# A fitted model's guesses

non-crystalline Ti0.14B0.46C0.4 (2.527 g/cm3) was studied in ML-r2SCAN+rVV10 (remark: a learned potential made the glass), where its elastic modulus equals 307 GPa.

Within ML-r2SCAN+rVV10, amorphous Mg14Ge30S40Se16 (remark: a learned potential made the glass) is found to have an elastic modulus of 31.8 GPa.

amorphous Sn80Zr15Ta5 oxynitride with 6% N was studied in ML-r2SCAN+rVV10 (remark: a learned potential made the glass), where its elastic modulus equals 127 GPa.

non-crystalline Ta0.26Sb0.51S0.23 was studied in ML-r2SCAN+rVV10 (remark: a learned potential made the glass), where its elastic modulus equals 48.1 GPa.

a-W0.59Hf0.22Cu0.19 was studied in ML-r²SCAN (remark: a learned potential made the glass; the modulus is about 15% above a fully relaxed glass's), where its elastic modulus equals 154 GPa.

Within ML-r2SCAN+rVV10, amorphous Se65Ge20Zn15 oxide (remark: a learned potential made the glass) is found to have an elastic modulus of 41.5 GPa.

amorphous N86B14 oxynitride with 32% N was studied in ML-r2SCAN+rVV10 (remark: a learned potential made the glass), where its elastic modulus equals 39.6 GPa.

Within ML-r2SCAN+rVV10, non-crystalline In0.67Sn0.27Ta0.06O1.695 (remark: a learned potential made the glass) is found to have an elastic modulus of 112 GPa.

amorphous Ti56B25Zn13Nb6 oxide was studied in ML-r2SCAN+rVV10 (remark: a learned potential made the glass), where its elastic modulus equals 99 GPa.

amorphous Ga61Zr29Ni10 oxide was studied in ML-r2SCAN+rVV10 (remark: a learned potential made the glass), where its elastic modulus equals 119 GPa.

Within ML-r2SCAN+rVV10, non-crystalline Ga0.44Si0.1As0.19Se0.27 (remark: a learned potential made the glass) is found to have an elastic modulus of 59 GPa.

Within ML-r²SCAN, a-Sc0.58Li0.42 (remark: a learned potential made the glass; the modulus is about 15% above a fully relaxed glass's) is found to have an elastic modulus of 36.2 GPa.